Surrogate-model predictions

Calculations on a N_O substitution next to a hafnium atom at an interstitial site in monoclinic HfO2 with ML-estimated HSE06 yield an energy lowering upon pairing, N_O(-1) + Hf_i(+1) → N_O–Hf_i(0) of 0.71 eV.
Calculations on Li on Ga's site next to Mo on Ga's site in monoclinic Ga2O3 with ML-estimated HSE06 yield a binding energy with pair and constituents neutral of 4.15 eV.
With estimated HSE06, we obtain for substitutional Pt on the C site next to P at a site normally held by C in diamond (C) an energy released by the reaction P_C(+1) + Pt_C(-1) → P_C–Pt_C(0) of 1.34 eV.
Calculations on vanadium replacing Si neighboring a Be interstitial in 4H-SiC in No. 186 with estimated HSE06 yield a pairing energy for (vanadium_Si–Be_i)^3+ formed from vanadium_Si^+ + Be_i^2+ (positive if bound) of -0.16 eV.
With ML-predicted HSE06, we obtain for a complex of an extra, interstitial Cu atom and a Li atom at an interstitial site in silicon an association energy for Cu_i(0) + Li_i(+1) + e⁻ → Cu_i–Li_i(0) of 0.41 eV.
Calculations on the Cl_O-Na_Al pair in θ-Al2O3 with ML-HSE06 yield a binding energy of the pair in charge state +2 of 0.97 eV.
Calculations on N substituting for O paired with Se replacing an O atom in α-quartz SiO2 with ML-HSE06 (remark: shallow levels aren't counted) yield a transition level above valence band (+1/0) of 2.97 eV.
With estimated r2SCAN, we obtain for He interstitial [0] in tetragonal ZrO2 a migration barrier of 1.29 eV.